Estimates for ideal, clean interfaces

Formula & Functional & Remark & Work of separation [J/m²] \\
\hline
Fe$_{2}$B(101) [I4/mcm]/VH$_{2}$(110) [Fm$\bar{3}$m] junction & ML-estimated r2SCAN+rVV10 & - & 3.49 \\
ZrN(100) [Fm$\bar{3}$m]/Cr$_{3}$Si(110) [Pm$\bar{3}$n] junction & ML-estimated r2SCAN+rVV10 & - & 3.73 \\
Sn(110) [I4$_{1}$/amd]/Cr$_{2}$AlC(10$\bar{1}$0) [P6$_{3}$/mmc] junction & ML-estimated r2SCAN+rVV10 & - & 1.79 \\
R-3m MoB2(10-14) on R-3m KErS2(10-14) & ML-estimated r2SCAN+rVV10 & this method failed a lab check: work of separation & 1.11 \\
VN(100) [Fm$\bar{3}$m]/LiAlGe(110) [F$\bar{4}$3m] junction & ML-estimated r2SCAN+rVV10 & this method failed a lab check: work of separation & 1.2 \\
Ba$_{2}$ZnSb$_{2}$(110) [Ibam]/GeO$_{2}$(110) [P4$_{2}$/mnm] junction & ML-estimated r2SCAN+rVV10 & - & 1 \\
Ir(111)/diamond-structured C(110) & ML-estimated r2SCAN+rVV10 & this method failed its lab check & 4.67 \\
CoAl(110)/LaAlO$_{3}$(10$\bar{1}$4) & ML-estimated r2SCAN+rVV10 & this method failed a lab check: a work of adhesion's change between two substrates & 1.36 \\
MoSi$_{2}$(110) [I4/mmm]/Bi(01$\bar{1}$5) [R$\bar{3}$m] junction & ML-estimated r2SCAN+rVV10 & - & 1.33 \\
ZrSi$_{2}$(001) [Cmcm]/W(100) [Im$\bar{3}$m] junction & ML-estimated r2SCAN+rVV10 & - & 4.87 \\
Pd$_{2}$B(110) [Pnnm]/Fe$_{3}$Al(111) [Fm$\bar{3}$m] junction & ML-estimated r2SCAN+rVV10 & - & 3.5 \\
Ba$_{5}$Ta$_{4}$O$_{15}$(0001) [P$\bar{3}$m1]/SnSe(010) [Cmcm] junction & ML-estimated r2SCAN+rVV10 & - & 0.42 \\